Values estimated by a neural network for materials that may not exist (not first-principles results).

According to ML-r2SCAN and r2SCAN+rVV10, LiNdSe2 in R-3m has a clamped-ion dielectric permittivity ε(∞) of 6.34.

According to ML-r2SCAN+U and HSE06, Na<sub>8</sub>YTi<sub>2</sub>Fe<sub>3</sub>O<sub>14</sub> in P1, No. 1 has a clamped-ion dielectric permittivity ε(∞) of 3.56.